1. InGaN2 (100) [wurtzite (11-20)] with a ThCu2P2 (0001) overlayer: ML-r2SCAN+rVV10 with HSE06 band edges valence offset (film less substrate) 1.00 eV